Values estimated by a neural network for known or invented materials (not calculations)

We ran ML-r²SCAN on an amorphous SiO₂/HfO₂ stack with an oxide layer whose cations are 75% gallium and 25% gadolinium (remark: a learned potential made the glass; this method failed a lab check; the HfO2 is largely crystalline) and found that its Vth change is -0.056 V.
When the (102) surface plane of TlSbS₂ [P1, No. 1] is calculated with ML-r2SCAN+rVV10, the surface energy is 0.30 J m-2.
When O_Sb in CaAgSb [Pnma, No. 62] is calculated with ML-r2SCAN with HSE06 band edges (remark: further charges may be stable), the charge-state transition level (0/-) referenced to the VBM is 0.00 eV.
When a film of Pt(111) on MgO(001) is calculated with ML-r2SCAN+rVV10 with HSE06 band edges, the Schottky barrier to the conduction band is 4.45 eV.
We ran ML-r2SCAN with hybrid band edges on the Dy₂Mg₂O₅–GaN interface (remark: a learned potential made the glass; this method failed a lab check; 4f levels left out) and found that its conduction-band edge of Dy₂Mg₂O₅ above that of GaN is 1.13 eV.
We ran ML-r2SCAN+rVV10 on a two-layer CoCl₂ slab (remark: this method failed a lab check) and found that its separation work is 0.207 J m-2.
When Si_P in Zn₂Ge₂As₃P [C2, No. 5] (at the chemical potential limit most favorable to the defect) is calculated with ML-r2SCAN with HSE06 band edges (remark: further charges may be stable), the formation energy with the Fermi level at midgap is 0.79 eV.
We ran ML-r²SCAN on the (110) surface of Au5In8 [I-43m] and found that its work function Φ is 4.20 eV.